The numbers that follow are not calculations or measurements: all are machine-learned estimates of what the specified method would give. Some random noise has been added.

According to ML-estimated r2SCAN+rVV10, the work of adhesion (energy per area to part the interface into relaxed surfaces, leaving the impurity where the energy is lower) for N-ended ε-Fe2N-type Ta2N(11-21) covered first with 5.9e14 atoms/cm² of F and then with Ca(111) (remark: this method has passed no lab check, and failed one on pairs that react) equals 1.6 J/m².
Evaluating the binding energy (cost of moving the two defects far apart, all species neutral) for the 1NN complex of Ru substituting for Al with Zn at an interstitial site in LaAlO3 with ML-estimated HSE06 gives about 1.2 eV.
According to ML-estimated HSE06, the incremental interstitial binding energy for C at an interstitial site added to a complex of one vacancy and two Ga on adjoining lattice sites in germanium (remark: all defects neutral) equals 5.2 eV.
The ML-estimated r2SCAN bulk-to-interface transfer energy (dopant energy at the best interface site minus that in the semiconductor) for the PdGa/Si(111) heterointerface hosting interstitial Pt (remark: an idealized interface) is about -2.0 eV.
Turning to Sn at a site normally held by Si located at the SiGe(110)/LaGe (relaxed from COD 7222537) boundary (remark: an idealized interface), the ML-estimated r2SCAN solute segregation energy (energy with the dopant at its preferred interface site less that with it in the semiconductor) amounts to about -0.4 eV.
In this work, the interstitial binding energy (relative to the existing neutral cluster and a distant neutral interstitial, positive if bound) for a dopant-vacancy complex of composition N4V in Si after capturing an interstitial Co atom at the ML-estimated HSE06 level is 0.34 eV.
For the pair binding energy (neutral charge states, negative if unbound) for a pair of adjacent defects in monolayer MoS2 comprising the Si-on-S substitution and the Cl adatom, the ML-estimated HSE06 value is 3.62 eV.
For a single Co atom replacing Cu immediately neighbouring substitutional Sr on the Cu site in cuprite Cu2O, we find the ML-estimated HSE06 neutral binding energy (referenced to the two isolated neutral defects, positive if pairing is favoured) to be 0.7 eV.
Method: ML-estimated r2SCAN+rVV10; property: relaxed work of adhesion; structure: B-ended aluminium diboride-type NbB2(0001) covered first with a sheet density of 8.6e14 B atoms per cm² and then with Cd(0001) (remark: this method has passed no lab check, and failed one on pairs that react); value: about 1.3 J/m2.
In the case of the In3V cluster in Si after capturing an extra Ti atom between lattice sites (remark: all defects neutral), the incremental interstitial binding energy from ML-estimated HSE06 is about 1.4 eV.
Here the association energy (energy released on pairing, with all species neutral) for substitutional Re on the Ge site in the first coordination shell of Si on the Ge sublattice in Ge (Fd-3m) is given by ML-estimated HSE06 as -0.2 eV.
Density functional theory with ML-estimated r2SCAN+rVV10 puts the work of separation for TiN(110) (rock salt structure) coated with Ir(111), with 12.7 atoms/nm² of H at the boundary (remark: this method has passed no lab check, and failed one on pairs that react) at about 1.9 J/m2.
If ML-estimated r2SCAN is used for a substitutional Ga atom at the junction of amorphous Zr0.6Tm0.4O1.54N0.17 and Si(001) (remark: an idealized interface; a learned potential made the glass), the resulting interface segregation energy (lowest-energy interface site minus semiconductor bulk site) is -0.8 eV.
Q: What is the ML-estimated r2SCAN segregation energy (energy change on moving the dopant from inside the semiconductor to its most stable interface site) for the In-on-Si substitution at the interface of SiGe(110) with an overlayer of Pb (remark: an idealized interface)? A: -1.1 eV.
Going by ML-estimated r2SCAN+rVV10, the work of separation (relaxed separated slabs minus the joined interface, per unit area, with the impurity on its preferred side) for the Mo(110)/Pd2Si(10-11) (Fe2P structure) interface with F at an areal density of 3.5 nm^-2 (remark: this method has passed no lab check, and failed one on pairs that react) should be 2.25 J/m².
With ML-estimated HSE06, the defect binding energy (pair and separate parts all uncharged, positive means bound) for Ba substituting for Si immediately neighbouring S occupying one Ge site in SiGe is 3.39 eV.
